Ga2S3 (space group R-3c) by ML-r2SCAN meta-GGA → incompressibility 98 GPa
SrAg2SiSe4 (space group P3121) by ML-r²SCAN+rVV10 → incompressibility 48.0 GPa